Estimated by a model fitted to DFT

Si, Sb–K defect pair (Sb_Si–Kᵢ) / ML-DFT-HSE06 (remark: shallow levels aren't counted) / transition level above valence band (+2/0) 1.03 eV
monoclinic ZrO2 in P21/c, As on Zr's site next to Mg on Zr's site / ML-estimated DFT-HSE06 (remark: shallow levels aren't counted) / transition level above valence band (+1/-1) 1.32 eV
GaAs, P–Sc defect pair (P_Ga–Sc_Ga) / surrogate DFT-HSE06 (remark: shallow levels aren't counted) / transition level above valence band (+2/0) 0.82 eV
InP, B–Ta defect pair (B_In–Ta_In) / ML-estimated DFT-HSE06 (remark: shallow levels aren't counted) / transition level above valence band (+1/0) 1.18 eV
monoclinic HfO₂, Y–Li defect pair (Y_Hf–Liᵢ) / ML-DFT-HSE06 (remark: shallow levels aren't counted) / transition level above valence band (+1/0) 0.28 eV
HfSiO4 in I41/amd, La on Hf's site next to a vacancy of O / ML-estimated DFT-HSE06 (remark: shallow levels aren't counted) / transition level above valence band (+1/-1) 3.8 eV
CuAu-I ordered InGaAs2 in P-4m2, Ti on In's site next to interstitial vanadium (V, which isn't a vacancy), an ordered alloy / ML-estimated DFT-HSE06 (remark: shallow levels aren't counted) / transition level above valence band (+3/+2) 0 eV
4H-SiC, Ti–Cu defect pair (Ti_Si–Cuᵢ) / ML-estimated DFT-HSE06 (remark: shallow levels aren't counted) / transition level above valence band (0/-1) 2.67 eV